A fitted model's guesses for possibly hypothetical materials (not simulated directly)

ML-HSE06 + spin-orbit coupling gives the Cd0.625Mg0.375S0.4375Se0.5625/InP interface, (001) orientation, at the in-plane lattice constant of InP (remark: this method failed a lab check) a conduction band lineup (InP measured from Cd0.625Mg0.375S0.4375Se0.5625) of -0.09 eV.

ML-HSE06 predicts that orthorhombic NiMgSb2 (space group Pca2_1, no. 29) has an estimated Eg of 0.00 eV.

ML-r2SCAN predicts that Hf3TaN (space group Cmcm) has a compression modulus of 171 GPa.

ML-DD-RSH-CAM gives the hydrogen interstitial (H_i) in triclinic WCu2O4 (space group P-1, no. 2) (remark: further charges may be stable) a (+/0) donor level above the valence band of 1.81 eV.

ML-r2SCAN predicts that orthorhombic PtHfGe (space group Pnma, no. 62) has an electron-phonon resistivity at 300 K of 56 micro-ohm cm.

ML-r²SCAN+U gives hexagonal Ga11ZnBiO19 (space group P6_3mc, no. 186) a formation enthalpy of -2.03 eV per atom.

ML-r²SCAN+rVV10 with HSE06 band edges gives arsenic at the copper position (As_Cu) in monoclinic CuYSe2 (space group C2/m, no. 12) (remark: further charges may be stable) a (0/-) acceptor level above the valence band of 1.55 eV.

ML-r²SCAN+U+rVV10 gives a (111)-oriented surface of orthorhombic PdF2 (space group Pbcn, no. 60) an ionisation energy of 6.77 eV.